Cu2Al2Te3S (C2)
functional: ML-r2SCAN+rVV10 and r2SCAN
maximum longitudinal piezoelectric strain coefficient: 1.0 pC/N